Surrogate-model predictions

Within ML-DFT-HSE06, a complex of a native carbon interstitial and vanadium substituting for carbon in 4H-SiC is found to have an E_bind (> 0 is attractive) for vanadium_C (q = 0) + C_i (q = -1) → (vanadium_C-C_i) (q = -1) of 2.26 eV.
Within surrogate DFT-HSE06, the (Zn_Ga–Cd_Ga) defect complex in hexagonal GaN is found to have an E_bind (> 0 is attractive) for neutral pair from neutral constituents of 0.36 eV.
As on Hf's site next to Sr on Hf's site in monoclinic HfO2 [P21/c] was studied in ML-estimated DFT-HSE06, where its E_bind (> 0 is attractive) for As_Hf (q = +1) + Sr_Hf (q = -2) → (As_Hf-Sr_Hf) (q = -1) equals 1.09 eV.